Estimates from a network trained on simulations for known or invented materials (not calculations):

With ML-DFT-HSE06, we obtain for Cs2CeTe4O14 [I4/mmm] an estimated bandgap of 0.0 eV.
With ML-DFT-HSE06, we obtain for La3Cu2Sb3O14 [P-4m2] an estimated bandgap of 3.2 eV.
Calculations on Ti2PdIn [I4/mmm] with ML-DFT-HSE06 yield an estimated bandgap of 0.0 eV.
With ML-GW (G0W0 from r2SCAN), we obtain for Rb2SrPbV2O8 [P-4] an estimated bandgap of 5.4 eV.
With ML-DD-r2SCANH with spin-orbit coupling, we obtain for ZnIn2Se4 [Fd-3m] an estimated bandgap of 1.4 eV.
Calculations on Ba9Sb2Te6 [P-31m] with ML-GW (G0W0 from r2SCAN) yield an estimated bandgap of 1.8 eV.
With ML-DFT-HSE06, we obtain for NiMnIn2Te6 [P2_1/c] an estimated bandgap of 0.0 eV.
Calculations on La3Y6Si10As2 [Amm2] with ML-DFT-HSE06 yield an estimated bandgap of 0.0 eV.
Calculations on TlCa16Pd7O31F [Pm] with ML-PBE0 yield an estimated bandgap of 3.4 eV.
Calculations on ZnGaCuS6 [P1] with ML-DFT-HSE06 yield an estimated bandgap of 2.2 eV.
With ML-DFT-HSE06, we obtain for Ba8Bi4OF2 [P-31m] an estimated bandgap of 1.1 eV.
With ML-DFT-HSE06, we obtain for Ba4CaTiNb2O12 [Fd-3m] an estimated bandgap of 4.0 eV.
With ML-DFT-HSE06, we obtain for K4Mn15Se21 [C2/m] an estimated bandgap of 0.0 eV.
With ML-DFT-HSE06, we obtain for LiTl3GeSb3P3O16 [Cm] an estimated bandgap of 4.2 eV.
With ML-DFT-HSE06, we obtain for CuMn3(PO4)4 [Pm] an estimated bandgap of 1.5 eV.
With ML-DFT-HSE06, we obtain for SrMg16Al13GeF2 [P4/nmm] an estimated bandgap of 0.0 eV.
Calculations on Na3PaGe2S6 [C2/m] with ML-DFT-HSE06 yield an estimated bandgap of 2.2 eV.
With ML-DFT-HSE06, we obtain for Ca2ScSbO6 [Fm-3m] an estimated bandgap of 5.6 eV.
With ML-DFT-HSE06, we obtain for Hg3GeO4 [P1] an estimated bandgap of 2.5 eV.
With ML-DFT-HSE06, we obtain for CaInCuF6 [P-31c] an estimated bandgap of 1.6 eV.
With ML-DFT-HSE06, we obtain for GdCdPO [R-3m] an estimated bandgap of 1.9 eV.
With ML-DFT-HSE06, we obtain for K2SrCa3Zn13Se18 [P6_3mc] an estimated bandgap of 2.4 eV.
Calculations on Sr2Y2O5 [Cmce] with ML-DFT-HSE06 yield an estimated bandgap of 5.2 eV.
With ML-DFT-HSE06, we obtain for CaVMoO4 [C2/c] an estimated bandgap of 2.1 eV.
With ML-DFT-HSE06, we obtain for P18H16CoN6O2S2 [P-1] an estimated bandgap of 2.8 eV.
Calculations on CsKAmPt3 [Cmcm] with ML-DFT-HSE06 yield an estimated bandgap of 0.0 eV.
Calculations on Zr10MnAl3GeSb4 [I-4m2] with ML-DFT-HSE06 yield an estimated bandgap of 0.0 eV.
With ML-DFT-HSE06, we obtain for CsMoS2(SeS3)Cl [P2_1/c] an estimated bandgap of 2.4 eV.
Calculations on Ca2BiScPb2O9 [Cmmm] with ML-DFT-HSE06 yield an estimated bandgap of 2.1 eV.
With ML-DFT-HSE06, we obtain for RbCeInMo2HO9 [Pnma] an estimated bandgap of 3.1 eV.
With ML-DFT-HSE06, we obtain for AgInP4S6 [P3] an estimated bandgap of 2.2 eV.
Calculations on PbBeO3 [R-3] with ML-DFT-HSE06 yield an estimated bandgap of 2.0 eV.